Within ML-r2SCAN+rVV10, amorphous Te64Si27Ge5Se4 (remark: a learned potential made the glass) is found to have a density (d) of 4.48 g/cm^3.
amorphous Ta2O5-TeO2-WO3-TiO2 (molar ratio 31.6:30.3:19.7:18.4) was studied in ML-r2SCAN+rVV10 (remark: a learned potential made the glass), where its density (d) equals 6.37 g/cm^3.
Al(110) on a Pb2ZrTiO6(100) [perovskite (110)] substrate was studied in ML-r2SCAN+rVV10 (remark: this method failed a lab check), where its work of separation equals 1.73 J/m2.
Within ML-r2SCAN+rVV10 with HSE06 band edges, Sb on Se's site in CdBe3Se4 (space group P-4m2) (remark: further charges may be stable) is found to have a charge-state transition level (-/0) referenced to the VBM of 1.30 eV.
Hf2Eu2O7 pyrochlore was studied in ML-r2SCAN meta-GGA, where its electron effective mass m* equals 8.6 m_e.
ZnCa2As2O8 (space group P-1, no. 2) (at 300 K) was studied in ML-r2SCAN meta-GGA, where its monoisotopic lattice thermal conductivity equals 1.95 W m-1 K-1.
The (011) face of cesium lead fluoride (CsPbF3) (space group Amm2, no. 38) was studied in ML-r2SCAN+rVV10, where its surface formation energy equals 0.26 J/m2.
SrTeH6 (space group P2/m, no. 10) was studied in ML-r2SCAN meta-GGA, where its electron effective mass m* equals 0.62 m_e.
Within ML-r2SCAN with hybrid band edges, the GaN–amorphous Ba0.6Si0.4O1.02N0.25 interface (remark: a learned potential made the glass; this method failed a lab check) is found to have an electron tunneling barrier of 1.48 eV.
Within ML-r2SCAN meta-GGA, calcium zinc carbide (Ca2ZnC) (space group Cmcm, no. 63) (remark: without LO-TO splitting) is found to have a maximum zone-center phonon frequency (no LO-TO splitting) of 708 cm⁻¹.
an Al0.6875Ga0.3125As0.875Sb0.125/In0.125Al0.875As0.8125Sb0.1875 heterostructure on In0.1875Ga0.8125Sb(110) was studied in ML-HSE06+SOC (remark: this method failed a lab check), where its band offset CBM(In0.125Al0.875As0.8125Sb0.1875) − CBM(Al0.6875Ga0.3125As0.875Sb0.125) equals 0.28 eV.
a TiPdGe contact on Ge(111) was studied in ML-r2SCAN meta-GGA, where its specific interfacial energy equals 0.84 J/m2.
zinc cadmium telluride (ZnCd2Te3) (space group Cc, no. 9) was studied in ML-HSEsol, where its static k value equals 9.9.
Within ML-r2SCAN with HSE06 band edges, a Ti3Au contact on AlGaAs2(001) (remark: this method failed a lab check) is found to have a barrier height ΦBn of 0.79 eV.
Within ML-r2SCAN with HSE06 band edges, a VP contact on β-Ga2O3(100) (remark: this method failed a lab check) is found to have a barrier height ΦBn of 0.49 eV.
Mg2BiSb2Pd4 (space group C222_1, no. 20) was studied in ML-r2SCAN meta-GGA, where its ħω_p equals 3.91 eV.
Within ML-r2SCAN+U, FeSrGe2O6 (space group C2/c, no. 15) is found to have an electron effective mass m* of 0.40 m_e.
Within ML-r2SCAN meta-GGA, amorphous Al2O3 with an Au3La overlayer, with 2 O/nm² at the interface (remark: a learned potential made the glass) is found to have an ideal work of separation with unrelaxed surfaces of 2.40 J/m2.
amorphous Se66Ge18In16 was studied in ML-r2SCAN+rVV10 (remark: a learned potential made the glass), where its Young's modulus (Y) equals 21.5 GPa.
Within ML-r2SCAN+rVV10, RbLuSe2(0001) on a MgO(100) substrate, lattice match 2 (remark: this method failed a lab check) is found to have a work of separation of 0.15 J/m2.
Au(111) bonded to SrF2(110) was studied in ML-r2SCAN+rVV10 with HSE06 band edges, where its barrier height ΦBn equals 5.23 eV.
cobalt aluminum iridium oxide (Co2Al5IrO12) (space group P-1, no. 2) was studied in ML-GW (G0W0@r2SCAN), where its estimated band gap Eg equals 1.81 eV.
Within ML-r2SCAN+rVV10, AgBr(100) on a Rb2PtC2(10-10) substrate (remark: this method failed a lab check) is found to have a work of separation of 0.38 J/m2.
Lu2NiO4 (space group I213) was studied in ML-PBEsol+U (remark: without LO-TO splitting), where its maximum zone-center phonon frequency (no LO-TO splitting) equals 630 cm⁻¹.
Within ML-r2SCAN meta-GGA, magnesium vanadium selenide (MgVSe2) (space group P6_3/mmc, no. 194) is found to have an electron effective mass m* of 1.54 m_e.
amorphous In2O3-Al2O3-ZnO (molar ratio 67:16.5:16.5) was studied in ML-r2SCAN+rVV10 (remark: a learned potential made the glass), where its Young's modulus (Y) equals 111 GPa.
Bi2FeInSc3Zr4Sb (space group P-3m1, no. 164) was studied in ML-DFT (PBEsol), where its elastic shear modulus equals 45.4 GPa.
Within ML-r2SCAN+rVV10, amorphous Ta2O5-La2O3-SiO2 (molar ratio 71.7:17:11.3) (remark: a learned potential made the glass) is found to have a formation energy per atom of -3.17 eV atom⁻¹.
Ta2N(11-2-1) on an Ag2O3(010) substrate was studied in ML-r2SCAN+rVV10 (remark: this method failed a lab check), where its work of separation equals 6.96 J/m2.
Within an ML model of the study of adsorption in HSE06 (starting from r2SCAN's structures), the (10-11) surface of RePt5Bi6Sb6 (space group P-3) is found to have an energy of adsorption of COOH from the Heyd–Scuseria–Ernzerhof (HSE06) functional of -1.03 eV.
Within ML-r2SCAN meta-GGA, the (100) face of yttrium tantalum carbide (YTaC2) (space group Pnma, no. 62) is found to have an electron work function of 3.58 eV.
Within ML-HSE06 hybrid DFT, the (001) surface of Be2SiGeOs2 (space group P-1) (from the bulk band edges) is found to have an ionization energy of 4.45 eV.